Wherever a method is named below, the value is a machine-learned estimate of what it would give, not a calculation or measurement. Some random noise has been added.

For Ir (111) in contact with ZnGa2O4 (001) (spinel type) across an interface containing hydrogen at a dose of 8.0e14 cm^-2 (remark: not checked against measurements), we find the ML-r2SCAN meta-GGA interfacial work of separation to be 0.5 J m-2.
The binding energy (positive if they attract) (between neutral defects) obtained with ML-HSE06 hybrid DFT for Cu at the Ge position adjacent to In at the Ge position in zinc-blende SiGe (ordered arrangement of the alloy atoms) is 0.52 eV.
The ML-r2SCAN meta-GGA data give the segregation energy (dopant energy at the best interface site minus that inside the semiconductor) for sulfur occupying one Ge site at the junction of Ni2Ge (Co2Si type) and Ge (001) (remark: an idealized interface) as about -2.4 eV.
Q: What is the ML-r2SCAN meta-GGA work of separation for RuAl (110) on MgAl2O4 (001) (spinel type) with an amount of sulfur equivalent to 0.55 ML where the two meet (remark: not checked against measurements)? A: 0.09 J m-2.
